# Approximate values from a learned model for possibly hypothetical materials (not first-principles results)

We ran ML-r2SCAN with HSE06 band edges on the manganese self-interstitial (Mn_i) in Mg1 Mn1 Te4 (P2_1/c, monoclinic) (defect formation energy minimized over growth conditions) (remark: further charges may be stable) and found that its formation energy E_f of the defect with charge +2 for a Fermi level at the top of the valence band is 0.72 eV.
When N on O's site in MgTiO3 (R-3) (in the growth that favours it most) is calculated with ML-r2SCAN with HSE06 band edges (remark: further charges may be stable), the formation energy E_f of the defect with charge +2 for a Fermi level at the top of the valence band is -1.06 eV.
When nitrogen on the oxygen site (N_O) in BaTiO3 (BTO) (C222_1, orthorhombic) (defect formation energy minimized over growth conditions) is calculated with ML-r2SCAN with HSE06 band edges (remark: further charges may be stable), the formation energy E_f of the defect with charge +2 for a Fermi level at the top of the valence band is -0.94 eV.
We ran ML-r2SCAN with HSE06 band edges on N on O's site in Mg2Hf7O16 (R-3) (in the growth that favours it most) (remark: further charges may be stable) and found that its formation energy E_f of the defect with charge +2 for a Fermi level at the top of the valence band is -1.35 eV.